Properties predicted by machine learning for real and hypothetical materials:

Crystal & Symmetry & Theory & Shear modulus [GPa] \\
\hline
ZrPdAu$_{4}$ & C2/m & ML-DFT (r2SCAN) & 44 \\
Zr$_{3}$NbV$_{8}$ & R3m & ML-DFT (r2SCAN) & 17 \\
SrScAgTe$_{3}$ & Cmcm & ML-r2SCAN+rVV10 & 19 \\
Li$_{4}$SiGePt$_{2}$ & P3 & ML-DFT (r2SCAN) & 45 \\
lithium zinc phosphate & Pnma & ML-r2SCAN+rVV10 & 54 \\
Y$_{4}$PbF$_{16}$ & P2$_{1}$ & ML-r2SCAN+rVV10 & 40 \\
LaP$_{6}$N$_{12}$H$_{4}$ & Aem2 & ML-DFT (r2SCAN) & 66 \\
PdAlTe$_{4}$ & C2/m & ML-r2SCAN+rVV10 & 19 \\